formula	space group	system	method	remark	result
InSc₃O₆	Ia-3, no. 206	-	ML-hybrid DFT (HSE06)	-	predicted energy gap 4.66 eV
ZrBa₂O₄	I4/mmm, no. 139	Nd dopant on a Zr site (NdZr), at the chemical potential limit most favorable to the defect	ML-r²SCAN with HSE06 band edges	further charges may be stable	energy of defect formation with the Fermi level at the gap centre 0.45 eV
Y₂CaSe₃	P-3m1, no. 164	-	ML-DFT (r2SCAN)	-	incompressibility 70 GPa
AuAgCa₂	Pmc2₁, no. 26	-	ML-r²SCAN+rVV10	-	unscreened plasma frequency 4.28 eV
C12H12F4I2N2	P-1	-	ML-hybrid DFT (HSE06)	-	electronic contribution to the dielectric constant 2.76
indium (101) coating on titanium monosilicide (210) (FeB structure)	-	-	ML-r²SCAN+rVV10	this method failed a lab check	interface separation energy 1.52 J m⁻²
Ga₂MgFe	F-43m, no. 216	-	ML-r²SCAN+rVV10	-	predicted energy gap 0.00 eV
LaZn/O-terminated diamond (001) metal-semiconductor junction	-	-	ML-DFT (r2SCAN)	-	interfacial energy -5.91 J m⁻²